- zircon-type DyVO4: ML-HSE06, on the structure from r2SCAN+U optical permittivity ε_opt 3.81
- GaAs/In0.125Al0.3125Ga0.5625As0.875Sb0.125 on In0.25Ga0.75As(110): ML-HSE06 with spin–orbit coupling (remark: this method failed a lab check) valence band step from the second layer to the first layer 0.04 eV
- rhombohedral RuIr4Ga3 [R3, #146]: ML-r2SCAN meta-GGA elastic shear modulus 87 GPa
- triclinic AgHg3InS5 [P1, #1], Ag_{Hg} defect: ML-r2SCAN with HSE06 band edges (remark: further charges may be stable) acceptor ionization energy (0/-1) 0.08 eV
- trigonal CuGa3Al2 [P-3m1, #164]: ML-r2SCAN meta-GGA bulk modulus B 84 GPa
- Si(110) (Fd-3m)/SnSe(100) (Pnma) interface, coincidence cell 2: ML-r2SCAN+rVV10 with HSE06 band edges valence band step from the substrate to the film 0.02 eV
- Hf-ended SrHfO3(101) (orthorhombic perovskite type) with a Ga(010) overlayer: ML-r2SCAN+rVV10 with HSE06 band edges n-type barrier height 2.44 eV
- cubic HfNiCu4 [F-43m, #216]: ML-HSE06 hybrid DFT predicted band gap E_g 0.00 eV
- hexagonal Yb2DyBeCu8 [P-6m2, #187]: ML-r2SCAN meta-GGA formation energy per atom -0.17 eV per atom
- Al(100) (Fm-3m)/Ba2Bi2O5(100) (P2_1/c): ML-r2SCAN+rVV10 (remark: this method failed a lab check) work per unit area to separate the interface into two free surfaces 1.18 J m-2
- Al2O3–PtTi interface, with 7 O/nm² at the interface: ML-r2SCAN meta-GGA (remark: a learned potential made the glass; this method failed a lab check) effective work function of the metal on the dielectric 4.73 eV
- IrSn on top of InGaP2(001): ML-r2SCAN with HSE06 band edges (remark: this method failed a lab check) n-type barrier height 0.91 eV